non-crystalline Hf₁₅.₂Ta₁₃La₃.₅O₆₈.₃ | ML-r²SCAN (remark: a learned potential made the glass) | ε(0): 19
orthorhombic Ba₂Sc₂Se₅ [Pnma, No. 62], selenium vacancy hopping, ion charge: 1, path: the easiest | ML-r2SCAN on a learned potential's paths | migration barrier: 1.0 eV
trigonal Ti₂V₃TeP₁₅ (01-12) [P3m1, No. 156] | ML-r²SCAN | workfunction: 4.9 eV
non-crystalline TaC (atomic ratio Ta:C = 6:94, ρ = 2.424 g/cm³) | ML-r2SCAN+rVV10 (remark: a learned potential made the glass) | energy of formation: 0.5 eV per atom
a-SiO₂/(Sc,Eu)O_x/a-HfO₂ (Sc:Eu = 75:25 in the interlayer) | ML-r²SCAN (remark: a learned potential made the glass; this method failed a lab check; the HfO2 is largely crystalline) | shift in threshold voltage: -0.19 V
non-crystalline Al₂₃.₃Si₁₄.₁Sr₂.₈O₄₇.₉N₁₂ | ML-r²SCAN (remark: a learned potential made the glass) | estimated bandgap with tail states: 3.5 eV
ZnSe/HgₓMg₁₋ₓS (x = 0.0625) heterojunction, coherently strained to (001)-oriented ZnSe | ML-HSE06+SOC (remark: this method failed a lab check) | valence band offset (ZnSe relative to Hg₀.₀₆₂₅Mg₀.₉₃₇₅S): 1.4 eV
β-Al₀.₇₅In₀.₅Ga₀.₇₅O₃/β-AlInₓGa₁₋ₓO₃ (x = 0.5) heterojunction, coherently strained to (010)-oriented β-Ga₂O₃ | an ML model of a dielectric-dependent hybrid+SOC (remark: this method failed a lab check) | valence band offset (β-Al₀.₇₅In₀.₅Ga₀.₇₅O₃ relative to β-AlIn₀.₅Ga₀.₅O₃): 0.1 eV
monoclinic NaLiMgSiTe₄ (010) [Pc, No. 7] | ML-r2SCAN+rVV10 | ionization potential: 5.5 eV
amorphous Sb74La19Ti7 oxynitride with 22% N | ML-r²SCAN (remark: a learned potential made the glass) | estimated bandgap with tail states: 2.3 eV
tetragonal K₂CuAl₇ [P4mm, No. 99] | ML-r²SCAN | bulk modulus K: 48 GPa
trigonal Y₆Ti₃C₈ [P-31m, No. 162] | ML-r²SCAN | shear elastic modulus: 73 GPa
cubic Rb₂TlRhF₆ [Fm-3m, No. 225] | ML-r²SCAN | average electron effective mass: 1.5 m_0
rhombohedral SiMo₇Se₈S₈ [R3, No. 146], substitutional oxygen impurity at the sulfur site, in the growth that favours it most | ML-r2SCAN+rVV10 with HSE06 band edges (remark: further charges may be stable) | E_form (E_F at midgap): 1.0 eV
orthorhombic SrRhBi₂ [Cmcm, No. 63] | ML-r²SCAN | ΔH_f: -0.6 eV per atom
triclinic LaPN₂ (001) [P-1, No. 2], from the bulk band edges | ML-r²SCAN | ionization potential: 4.0 eV
triclinic V₁₄Si₃Mo₇ [P-1, No. 2] | ML-r²SCAN | estimated band gap E_g: 0.0 eV
non-crystalline GeSeS (atomic ratio Ge:Se:S = 38:50:12) | ML-r2SCAN+rVV10 (remark: a learned potential made the glass) | elastic modulus (E): 21 GPa
amorphous In36Si12Te46Se6 | ML-r2SCAN with HSE06's shift (remark: a learned potential made the glass; this method failed a lab check) | estimated Tauc gap: 0.8 eV
single-layer GeSe/PtTe interface | ML-r2SCAN+rVV10 | unrelaxed interfacial cleavage energy: 0.4 J/m²
non-crystalline Hf₂₈Nb₄.₆O₆₇.₄ | ML-r²SCAN (remark: a learned potential made the glass) | ε(0): 20
orthorhombic Li₂MgSnS₄ [Pmn2₁, No. 31], magnesium–tin anti-site defect pair, charge: 0 | ML-r²SCAN | close anti-site pair energy: 1.4 eV
Li5Nd4Si4O16F [I-4] | ML-r2SCAN, quasi-harmonic to first order | r2SCAN-calculated average linear thermal expansivity at T = 300 K: 10 ppm/°C
tetragonal Ba₃Y₂O₆ [I4/mmm, No. 139], oxygen vacancy, in the growth that favours it most | ML-r2SCAN with HSE06 band edges (remark: further charges may be stable) | E_form (E_F at midgap): -1.7 eV
Pnma SnSe (100) with a R-3m GeSb₂Te₄ (0001) overlayer, lattice match 2 | ML-r2SCAN+rVV10 with HSE06 band edges | valence band offset (GeSb₂Te₄ relative to SnSe): 0.1 eV
hexagonal SrSc₁₂S₁₉ [P6₃/mmc, No. 194], substitutional fluorine impurity at the sulfur site | an ML model of the study of a defect (r2SCAN, against HSE06's band edges) (remark: further charges may be stable) | defect formation enthalpy at mid-gap E_F under the growth conditions most favourable to the defect: 0.1 eV
orthorhombic K₂Ag₂HfSe₄ [C222, No. 21] | ML-r2SCAN+rVV10 | average electron effective mass: 0.4 m_0
rhombohedral Ni₂GaAlS₅ [R3m, No. 160] | ML-r2SCAN+rVV10 | average electron effective mass: 1.1 m_0
orthorhombic NdSb₂O₅ [Cmcm, No. 63] | ML-r²SCAN (remark: 4f levels left out) | estimated band gap E_g: 0.0 eV
Rh5Ga5Sb [C2/m] | ML-r2SCAN+rVV10 | shear elastic modulus: 61 GPa
In₀.₄₃₇₅Al₀.₁₈₇₅Ga₀.₃₇₅As₀.₅Sb₀.₅/GaSb heterojunction, coherently strained to (001)-oriented In₀.₇₅Al₀.₂₅As | ML-HSE06+SOC (remark: this method failed a lab check) | conduction band offset (GaSb relative to In₀.₄₃₇₅Al₀.₁₈₇₅Ga₀.₃₇₅As₀.₅Sb₀.₅): 0.4 eV
Cu (001) on top of Mo-ended MoC (0001) | ML-r2SCAN+rVV10 (remark: this method failed a lab check) | ideal work of separation: 4.0 J/m²